Co24Cr8Fe56Ta12 glass was studied in ML-DFT-r2SCAN (remark: a learned potential made the glass), where its dens. equals 9.47 g/cm³.
Within ML-r2SCAN+rVV10, amorphous Ge17S28Se35Si20 (remark: a learned potential made the glass) is found to have an energy of formation ΔE_f of -0.39 eV atom⁻¹.
Within ML-DFT-r2SCAN, the (210) surface of Ta3Ga2N (P4132) is found to have a work function Φ of 4.05 eV.
Within ML-r2SCAN+rVV10, PtAc2Se (R-3m) is found to have a modulus of elasticity in shear of 28.1 GPa.
CaPdF6(01-12) (R-3) covered by MoO2(100) (P21/c) was studied in ML-r2SCAN+rVV10 with HSE06 band edges (remark: this method failed a lab check), where its n-type Schottky barrier height equals 0.98 eV.
Within ML-r2SCAN+rVV10, the Y–Se exchange defect in YSe2 (C2/m) (charge: 0) is found to have a swap energy ΔE_swap for two nearby atoms of 5.25 eV.
The (103) facet of Ta2ScN (P4/nmm) was studied in an ML model of the study of adsorption in HSE06+D4 (starting from r2SCAN's structures), where its HSE06+D4 adsorption energy of fluorine equals -2.97 eV.
Within ML-r2SCAN+rVV10 with HSE06 band edges, Ca3BiN(110) (Pm-3m) covered by C(0001) (P63/mmc) (remark: this method failed a lab check) is found to have an n-type Schottky barrier height of 1.09 eV.
Within ML-DFT-r2SCAN, VTl4K3O9 (Cm) is found to have a static relative permittivity of 15.0.
Within ML-DFT-r2SCAN, crystalline Mo3W deposited on a-HfO2, with 4.5 O/nm² at the interface (remark: a learned potential made the glass; this method failed a lab check) is found to have an effective work function (EWF) of 4.18 eV.
NiK2O2 (Immm) was studied in ML-r2SCAN+U, where its electronic part of the relative permittivity (ε_el) equals 3.43.
Within ML-r2SCAN+rVV10 with HSE06 band edges, P6/mmm LaZn5(10-10) on I-42d MgGeAs2(100) (remark: this method failed a lab check) is found to have an n-type Schottky barrier height of 0.69 eV.
Au4Th3 (R-3) was studied in ML-DFT-r2SCAN, where its plasma energy equals 2.45 eV.
Within ML-r2SCAN with HSE06 band edges, a hafnium-on-dysprosium substitution in Dy2OS2 (P21/c) (remark: further charges may be stable; 4f levels left out) is found to have an acceptor ionization energy (0/1−) of 3.34 eV.
As2TeSeS (P21/m) was studied in ML-DFT-r2SCAN, where its hole effective mass equals 0.43 m₀.
Within ML-r2SCAN+rVV10 with HSE06 band edges, Pnma SrTa2O6(100) on P3221 SiO2(01-11), fit 2 is found to have an E_v(film) - E_v(substrate) of 0.60 eV.
AuBr (P42/ncm) was studied in ML-r2SCAN and r2SCAN+rVV10, where its static relative permittivity equals 6.7.
The (111) facet of PbSn3P (Pm-3m) was studied in ML-DFT-r2SCAN, where its work function Φ equals 4.14 eV.
Within ML-r2SCAN+rVV10, amorphous Al53Si47 oxynitride with 44% N (remark: a learned potential made the glass) is found to have an energy of formation ΔE_f of -2.20 eV atom⁻¹.
Within ML-DFT-r2SCAN, TcCsF8 (P4/nmm) is found to have a modulus of elasticity in shear of 6.4 GPa.
The (111) surface of Fr2KMoF6 (Fm-3m) was studied in ML-r2SCAN+U, where its ionization potential equals 3.00 eV.
Within ML-r2SCAN+U, Nb2NaO5 (C2/m) is found to have a formation energy per atom of -2.75 eV atom⁻¹.
Within ML-DFT-r2SCAN, a neutral missing oxygen atom in Zr15GeO32 (P1) (O-rich conditions) is found to have a formation energy of 4.32 eV.
MoKCs2OF5 (I4mm) was studied in ML-DFT-r2SCAN, where its incompressibility equals 37.9 GPa.
An aluminum-on-germanium substitution in Ag2GeO3 (P212121) was studied in ML-r2SCAN with HSE06 band edges (remark: further charges may be stable), where its E(1+/0) - E_VBM equals 0.18 eV.
Within ML-r2SCAN+U, the (10-13) surface of AlB3O6 (P63/mmc) is found to have a specific surface energy of 0.69 J/m2.
Within ML-DFT-r2SCAN, BaPt12 (I4/mmm) is found to have a modulus of elasticity in shear of 47.2 GPa.
The (11-23) surface of Y7ZrMo4N16 (R-3m) was studied in ML-DFT-r2SCAN, where its specific surface energy equals 1.26 J/m2.
A thulium-on-germanium substitution in GePtCl4F4 (Pbcn) (at the allowed chemical potentials that minimize its formation energy) was studied in ML-r2SCAN with HSE06 band edges (remark: further charges may be stable), where its formation energy with the Fermi level at midgap equals 2.47 eV.
Within ML-DFT-r2SCAN, HoSeS (Immm) is found to have a hole effective mass of 0.54 m₀.
Within ML-DFT-r2SCAN, GaBiGe10O24 (Cmm2) is found to have a formation energy per atom of -1.73 eV atom⁻¹.
Within ML-DFT-r2SCAN, amorphous Li59Ge23Hf12Sn6 oxide (remark: a learned potential made the glass) is found to have a static dielectric constant of 10.9.